Surrogate-model predictions for possibly hypothetical materials.

crystal  functional  remark  formation energy E_f [eV atom⁻¹]
Ni65B10Ti21Zr4 metallic glass  ML-r2SCAN  a learned potential made the glass  -0.3
amorphous La37Se47Nb16  ML-r2SCAN+rVV10  a learned potential made the glass  -1.5